ML estimates for materials that may not exist.

Mg16Pb7SnSe8S16 (space group Pm) by ML-r²SCAN => electronic dielectric permittivity εel (r2SCAN meta-GGA) 6.65
rhombohedral ZnPdF6(01-12) on tetragonal NiSi3P4(100) by ML-r²SCAN+rVV10 (remark: this method failed a lab check) => work of separation W_sep 2.57 J m⁻²